Within ML-DFT-r2SCAN, a dilute Au solute in Pd [Fm-3m] is found to have a heat of solution from its element of -0.13 eV.
BeSiTe2 [R3m] was studied in ML-r²SCAN+rVV10, where its formation energy equals -0.09 eV/atom.
Within ML-r²SCAN+rVV10, cubic YB12(110) on a tetragonal Cu2ZnSnS4(100) substrate (remark: this method failed a lab check) is found to have a work of separation of 1.91 J/m².
Ta5Si3 on β-Ga2O3(100) was studied in ML-DFT-r2SCAN, where its interface energy equals 1.14 J/m².
Within ML-RPBE, ZrCu9Sn3(31-2) surface [C2/m] is found to have an adsorption energy of H2O by RPBE of -0.57 eV.
Within ML-DFT-r2SCAN, Mg2Pt3Zn [P63/mmc] is found to have a shear modulus of 55 GPa.
Within ML-DFT-r2SCAN, Bi3ScTe6 [R3m] is found to have an electronic permittivity by r2SCAN of 19.5.
The (0001) surface of In2BiTe4PtPb [R-3m] was studied in ML-DFT-r2SCAN, where its surface energy equals 0.17 J/m2.